Rough figures, taken from calculations and perturbed at random

β-Ga2O3, magnesium atom occupying a gallium site beside chlorine replacing an oxygen atom
functional: approximate HSE06
E(+1/0) − E_VBM: -0.25 eV

rutile TiO2, H interstitial as a nearest neighbour of the H interstitial
functional: approximate HSE06
remark: sensitive to the host's soft mode
transition level for +2/0 relative to the VBM: 3.7 eV